Machine-learning estimates, not calculations

ML-estimated r2SCAN+rVV10 run on NbSi₂(0001) [P6₂22] grown on Ti₅Si₃(0001) [P6₃/mcm] finished: W_sep = 3.54 J/m²
ML-estimated r2SCAN+rVV10 run on LaRu₂(111) [Fd3̄m] grown on BaAl₂O₄(0001) [P6₃22] (remark: this method failed a lab check: work of separation) finished: W_sep = 2.28 J/m²
ML-estimated r2SCAN+rVV10 run on NaF(100) [Fm3̄m] grown on Ba₂HfS₄(001) [I4/mmm] finished: W_sep = 0.41 J/m²
ML-estimated r2SCAN+rVV10 run on Rb₂CaH₄(001) [I4/mmm] grown on CdSe(110) [F4̄3m] finished: W_sep = 0.38 J/m²
ML-estimated r2SCAN+rVV10 run on CuTe(001) [Pmmn] grown on GaP(111)A [F4̄3m] (remark: this method failed a lab check: work of separation) finished: W_sep = 0.37 J/m²
ML-estimated r2SCAN+rVV10 run on RbH(100) [Fm3̄m] grown on Ba₃In₂O₆(001) [I4/mmm] finished: W_sep = 0.74 J/m²
ML-estimated r2SCAN+rVV10 run on Al(111) on top of RuB₂(110) (ruthenium diboride structure) (remark: this method has passed no lab check, and failed one on pairs that react) finished: W_sep = 2.83 J/m²
ML-estimated r2SCAN+rVV10 run on KGa₃(112) [I4̄m2] grown on LaOF(100) [P4/nmm] finished: W_sep = 0.65 J/m²
ML-estimated r2SCAN+rVV10 run on P63/mmc Cd(0001) on I41/amd Mo2N(001) finished: W_sep = 1.83 J/m²
ML-estimated r2SCAN+rVV10 run on TiGe₂(111) [Fddd] grown on MgPd(100) [Pm3̄m] finished: W_sep = 2.85 J/m²
ML-estimated r2SCAN+rVV10 run on I4/mmm TiH2(112) on P6/mmm HfB2(10-11) finished: W_sep = 3.41 J/m²
ML-estimated r2SCAN+rVV10 run on In(110) [I4/mmm] grown on CdZnTe₂(100) [P4̄m2] [zincblende (110)] (remark: this method failed a lab check: work of separation) finished: W_sep = 0.47 J/m²